Estimated by a model fitted to DFT

At the ML-predicted r2SCAN+rVV10 level, P63/mmc Os(10-10) on Pnma BaCO3(101) (remark: this method failed a lab check: work of separation) shows an ideal work of separation (W$_{sep}$) of 0.9 J/m2.
According to ML-predicted r2SCAN+rVV10, VB$_2$(10-11) on AlInP$_2$(100) [zincblende (110)] (remark: this method failed a lab check: work of separation) has an ideal work of separation (W$_{sep}$) of 1.6 J/m2.
At the ML-predicted r2SCAN+rVV10 level, ThNi$_2$(10-10) on TiGe$_2$(111) shows an ideal work of separation (W$_{sep}$) of 3.8 J/m2.
According to ML-predicted r2SCAN+rVV10, a Sr(111) coating on Ti$_2$N(101) (remark: this method has passed no lab check, and failed one on pairs that react) has a separation work of 1.5 J/m2.
At the ML-predicted r2SCAN+rVV10 level, Ta$_2$O$_5$(100) on CaCd$_2$Sb$_2$(0001) shows an ideal work of separation (W$_{sep}$) of 0.5 J/m2.
At the ML-predicted r2SCAN+rVV10 level, TaAs(001) on TiAl(101) shows an ideal work of separation (W$_{sep}$) of 4.4 J/m2.
According to ML-predicted r2SCAN+rVV10, BaCu$_2$O$_2$(100) on Ba$_3$MgNb$_2$O$_9$(0001) has an ideal work of separation (W$_{sep}$) of 1.6 J/m2.
At the ML-predicted r2SCAN+rVV10 level, a Re(0001) coating on KCl(001) (remark: this method failed a lab check: a work of adhesion's change between two substrates) shows a separation work of 0.4 J/m2.
At the ML-predicted r2SCAN+rVV10 level, TaSi$_2$(0001) on Ge(111) (remark: this method failed a lab check: work of separation) shows an ideal work of separation (W$_{sep}$) of 2.2 J/m2.
At the ML-predicted r2SCAN+rVV10 level, NiS(02-21) on Ni$_2$Si(101) shows an ideal work of separation (W$_{sep}$) of 2.2 J/m2.
According to ML-predicted r2SCAN+rVV10, CoSi$_2$(110) on Hf$_5$Si$_3$(10-10) has an ideal work of separation (W$_{sep}$) of 4 J/m2.
At the ML-predicted r2SCAN+rVV10 level, ZrIr$_3$(100) on CdTe(110) (remark: this method failed a lab check: work of separation) shows an ideal work of separation (W$_{sep}$) of 2.2 J/m2.